According to ML-r²SCAN, Ag₂Nb₄O₁₁ (silver niobium oxide) (Pnma, No. 62) has an electron effective mass of 1.6 m_e. According to ML-r2SCAN+U, Ni2InO2(AlO3) (Pbam) has an electron effective mass of 0.4 m_e. According to ML-r²SCAN, SrBeAl₂O₅ (strontium beryllium aluminum oxide) (C2, No. 5) has an electron effective mass of 0.5 m_e. According to ML-r2SCAN+U, Sr₃Fe₃SbGe₂O₁₄ (P321, No. 150) has an electron effective mass of 7 m_e. According to ML-r2SCAN+rVV10, CeBr₆F₂ (P3₂12, No. 153) has an electron effective mass of 29 m_e. According to ML-r²SCAN, Ba₃Nb₂P₄RuO₂₂ (P-1, No. 2) has an electron effective mass of 15 m_e. According to ML-r2SCAN+rVV10, C₁₂H₁₀O₁₂Pb₃ (Fdd2, No. 43) has an electron effective mass of 5 m_e. According to ML-r2SCAN+rVV10, YMgRbH₆ (yttrium magnesium rubidium hydride) (P-31c, No. 163) has an electron effective mass of 0.8 m_e. At the ML-r2SCAN+rVV10 level, Th₃Tl₆Ag₆AsS₁₅ (C2/m, No. 12) shows an electron effective mass of 0.7 m_e. At the ML-r²SCAN level, HfTiSiO₆ (P2₁2₁2, No. 18) shows an electron effective mass of 5 m_e. According to ML-r²SCAN, Li₂BeSiSe₄ (P-1, No. 2) has an electron effective mass of 0.7 m_e. According to ML-r2SCAN+rVV10, C16H32P8O4PtS4 (P-1) has an electron effective mass of 5 m_e. According to ML-r2SCAN+U, SrMgV(PO4)2 (P-1) has an electron effective mass of 0.5 m_e. At the ML-r2SCAN+rVV10 level, Cs₂NaTmCl₆ (cesium sodium thulium chloride) (Fm-3m, No. 225) shows an electron effective mass of 1.4 m_e. According to ML-r²SCAN, CuTiWO₆ (copper titanium tungsten oxide) (C2/c, No. 15) has an electron effective mass of 6 m_e. According to ML-r2SCAN+rVV10, KPbVS₄ (potassium lead vanadium sulfide) (P2₁/m, No. 11) has an electron effective mass of 2.5 m_e. According to ML-r2SCAN+rVV10, Na3Ce3PaS8 (R-3m) has an electron effective mass of 4 m_e. At the ML-r²SCAN level, Ca₃Mg₉Tl₈O₂₄ (calcium magnesium thallium oxide) (P2₁, No. 4) shows an electron effective mass of 0.3 m_e. According to ML-r2SCAN+rVV10, K2HgSnCl6 (R3) has an electron effective mass of 0.7 m_e. At the ML-r2SCAN+rVV10 level, Fr₂Sr(SeO₃)₂ (C2/m, No. 12) shows an electron effective mass of 1.4 m_e. According to ML-r2SCAN+rVV10, Li₄CdP₂ (lithium cadmium phosphide) (Cc, No. 9) has an electron effective mass of 0.4 m_e. According to ML-r2SCAN+rVV10, stannite-type Ag₂ZnGeSe₄ has an electron effective mass of 0.09 m_e. According to ML-r²SCAN, Rb₂ScF₅ (rubidium scandium fluoride) (P4/mmm, No. 123) has an electron effective mass of 3 m_e. According to ML-r2SCAN+U, Mg₇FeSi₄S₁₆ (P-1, No. 2) has an electron effective mass of 20 m_e.